Surrogate-model predictions

At the ML-r2SCAN+rVV10 level, PdHg(110) (P4/mmm) with an AuSn(0001) (P6₃/mmc) overlayer shows a work of separation of 1.89 J/m². According to ML-r2SCAN+rVV10, Pm-3m Ni3Si(110) on P4132 Ta3Al2C(110) has a work of separation of 5.34 J/m².